Rough figures, taken from calculations and perturbed at random

- monoclinic hafnium dioxide, Sr_Hf–S_O: approximate HSE06 hybrid DFT (remark: S_O–Sr_Hf(+4) may not be converged; S_O(+8) may not be converged; the host may rearrange around Sr_Hf(+2)) binding energy (positive if they attract) (Fermi level at the host's own trapped hole's level) 0.73 eV